hexagonal C(0001) grown on CsPbCl3(110) / ML-r2SCAN+rVV10 (remark: this method failed a lab check) / separation work: 0.2 J/m²